These calculated values have been blurred a little, so none is exact.

Density functional theory with approximate r²SCAN+rVV10 puts the work of separation for P21/c SrNb2O6(010) on F-43m BP(110) at about 1.39 J/m².
The work of separation that approximate r²SCAN+rVV10 assigns to Bi2Ir2O7(111) grown on RbLuSe2(0001) (remark: this method failed a lab check: work of separation) is 0.47 J/m².
In the case of Pd13Te3(110) grown on AlSb(110) (remark: this method failed a lab check: work of separation), the work of separation from approximate r²SCAN+rVV10 is 2.20 J/m².
The approximate r²SCAN+rVV10 data give the work of separation for Ca3SnO(110) grown on ZnSnP2(110) as 1.80 J/m².
Checked the approximate r²SCAN+rVV10 work of separation for Pd(100) grown on Bi2SiO5(110) (remark: this method failed a lab check: work of separation) and got 1.38 J/m².
Within the approximate r²SCAN+rVV10 approximation, the work of separation for Ba2ZrS4(001) grown on CdTe(110) takes the value 0.21 J/m².
The approximate r²SCAN+rVV10 functional places the work of separation for ScF3(110) grown on SnSe(100) [Pnma] at about 0.44 J/m².
Question: For Nb2Se(001) grown on SrAgP(10-12) (remark: this method failed a lab check: work of separation), what is the work of separation in approximate r²SCAN+rVV10? Answer: about 0.48 J/m².
Q: What is the approximate r²SCAN+rVV10 work of separation for MnPt(110) grown on InSbS3(001) (remark: this method failed a lab check: work of separation)? A: about 1.7 J/m².
Result for ZrMo2(100) grown on MgSe(100) (remark: this method failed a lab check: work of separation), approximate r²SCAN+rVV10 level, work of separation: 1.56 J/m².
Within approximate r²SCAN+rVV10, the work of separation for tetragonal ZrO2(101) grown on Bi2Te2S(0001) comes to 0.44 J/m².
Question: For Fd-3m LiZn(100) on Fm-3m PbS(100) (remark: this method failed a lab check: work of separation), what is the work of separation in approximate r²SCAN+rVV10? Answer: about 0.9 J/m².
As for V3Sb(100) grown on Ba3SiO5(001) (remark: this method failed a lab check: work of separation), the work of separation with approximate r²SCAN+rVV10 comes out at 1.78 J/m².
